Estimates for ideal, clean interfaces

| formula | method | remark | result |
|---|---|---|---|
| Mo5Si3 (110) on a Li2PdO2 (001) substrate | ML-estimated r2SCAN+rVV10 | this method failed a lab check: work of separation | work of separation (WoS) 1.3 J/m2 |
| Im-3m Fe(110) on P2/c YTaO4(010) | ML-estimated r2SCAN+rVV10 | this method failed a lab check: work of separation | work of separation (WoS) 1.12 J/m2 |
| Ta2N (10-10) on a MgGeN2 (010) substrate | ML-estimated r2SCAN+rVV10 | this method failed a lab check: work of separation | work of separation (WoS) 3.8 J/m2 |
| Im-3m Na(110) on Pm-3m YZn(110) | ML-estimated r2SCAN+rVV10 | - | work of separation (WoS) 0.94 J/m2 |
| Pb2OClF (010) on a Ba2ZnO3 (001) substrate | ML-estimated r2SCAN+rVV10 | - | work of separation (WoS) 0.66 J/m2 |
| BeAl2O4 (101) with a Be (0001) overlayer | ML-estimated r2SCAN+rVV10 | this method failed a lab check: a work of adhesion's change between two substrates | interfacial cleavage energy 1.16 J/m2 |
| P6/mmm TaB2(0001) on Cmce CoGe2(201) | ML-estimated r2SCAN+rVV10 | - | work of separation (WoS) 4.52 J/m2 |
| Im-3m Mo(100) on I4/mmm Ca4As2O(001) | ML-estimated r2SCAN+rVV10 | this method failed a lab check: work of separation | work of separation (WoS) 1.96 J/m2 |